# Estimates from a network trained on simulations for materials that may not exist (not first-principles results)

an ML model of the study of adsorption in HSE06+D4 (starting from r2SCAN's structures) gives the cobalt disilicide(110) surface in I4/mmm, no. 139 an adsorption energy of O by HSE06+D4 of -0.33 eV. ML-RPBE gives the Nb2Zn3Co2Ni(110) surface in Cmmm, no. 65 an adsorption energy of H by RPBE of -0.56 eV. ML-RPBE predicts that the GdPtIn2(010) surface in Cmcm, no. 63 has an adsorption energy of H by RPBE of 0.02 eV. an ML model of the study of adsorption in HSE06 (starting from r2SCAN's structures) gives the K9Co7O16(100) surface in C2, no. 5 an adsorption energy of H by HSE06 of -1.68 eV.